Properties predicted by machine learning for possibly hypothetical materials (not simulated directly).

crystal & method & volumetric mass density [g/cm^3] \\
\hline
amorphous As54Al46 oxynitride with 35% N & an ML model of a learned potential & 3.75 \\
amorphous Si80Al20 oxide & an ML model of a learned potential & 2.25 \\
amorphous Si83Sr17 oxynitride with 18% N & an ML model of a learned potential & 2.81 \\
glassy Ge$_{22.2}$Ta$_{9.5}$O$_{68.3}$ & an ML model of a learned potential & 4.37 \\